A fitted model's guesses for possibly hypothetical materials (not calculations):

Crystal	Space group	System	Functional	Remark	(-/0) defect level above the top of the valence band [eV]
Ga4As3P	P-43m	Mg on Ga's site	ML-r2SCAN with HSE06 band edges	further charges may be stable	0.04
tetragonal SrCuTeF	P4/nmm, no. 129	Tb$_\text{Sr}$	ML-r2SCAN with HSE06 band edges	further charges may be stable; 4f levels left out	1.97
BiScO3	Pnma	Se on O's site	ML-HSE06	further charges may be stable	3.15
Be3ReO3N2H	Pm	C on O's site	ML-HSE06	further charges may be stable	0.96
AgNiSbS3	P212121	Sn on Sb's site	ML-HSE06	further charges may be stable	0.60
Cu2HfS3	C2/m	Mo on Hf's site	ML-HSE06	further charges may be stable	1.02
TlYTe2	R-3m	K on Y's site	ML-HSE06	further charges may be stable	0.00
monoclinic Cs$_2$Ag$_4$S$_3$	C2/m, no. 12	V$_\text{Cs}$	ML-HSE06	further charges may be stable	0.02
orthorhombic Ga$_2$GeO$_5$	Cmcm, no. 63	Fe$_\text{Ga}$	ML-HSE06	further charges may be stable	3.70
rhombohedral LiSc(TeO$_3$)$_2$	R3, no. 146	N$_\text{Te}$	ML-r2SCAN with HSE06 band edges	further charges may be stable	1.63
monoclinic C$_{10}$H$_8$Br$_2$N$_2$Pb	C2/c, no. 15	Al$_\text{C}$	ML-r2SCAN+rVV10 with HSE06 band edges	further charges may be stable	1.74
Hf3ZrO8	P-43m	Ni on Hf's site	ML-r2SCAN with HSE06 band edges	further charges may be stable	1.33
monoclinic C$_{10}$F$_{12}$Gd$_2$O$_{16}$	P2$_1$/c, no. 14	N$_\text{O}$	ML-HSE06	further charges may be stable	3.63
tetragonal CdSiAs$_2$	I$\bar{4}$2d, no. 122	As$_\text{Si}$	ML-r2SCAN with HSE06 band edges	further charges may be stable	1.33
orthorhombic P	Cmce, no. 64	S$_\text{P}$	ML-r2SCAN+rVV10 with HSE06 band edges	further charges may be stable	0.23
cubic Y$_3$ScO$_6$	Ia$\bar{3}$, no. 206	Ni$_\text{Sc}$	ML-HSE06	further charges may be stable	1.27
tetragonal AgCuAl$_2$Te$_4$	I$\bar{4}$, no. 82	Mg$_\text{Al}$	ML-r2SCAN+rVV10 with HSE06 band edges	further charges may be stable	0.06
monoclinic K$_2$Nb$_3$SbO$_{11}$	C2, no. 5	Sb$_\text{Nb}$	ML-HSE06	further charges may be stable	3.68
MgIn2SnAs4	I-42m	N on Sn's site	ML-r2SCAN+rVV10 with HSE06 band edges	further charges may be stable	0.88
cubic Cs$_2$NaScF$_6$	Fm$\bar{3}$m, no. 225	Pt$_\text{F}$	ML-r2SCAN with HSE06 band edges	further charges may be stable	5.53
rhombohedral Bi$_6$TeO$_{12}$	R$\bar{3}$, no. 148	O$_\text{i}$	ML-r2SCAN with HSE06 band edges	further charges may be stable	1.25
orthorhombic CPN$_3$	Cmcm, no. 63	N$_\text{P}$	ML-HSE06	further charges may be stable	2.28
hexagonal CaIn$_2$P$_2$	P6$_3$/mmc, no. 194	Ti$_\text{P}$	ML-HSE06	further charges may be stable	0.35
cubic IrSbSe	P2$_1$3, no. 198	As$_\text{Se}$	ML-r2SCAN with HSE06 band edges	further charges may be stable	0.05